Neural-network predictions for known or invented materials (not simulated directly).

ML-GGA-PBEsol run on chromium monotelluride (CrTe) (P63/mmc, No. 194) finished: bulk resistivity at room temperature = 37.7 μΩ cm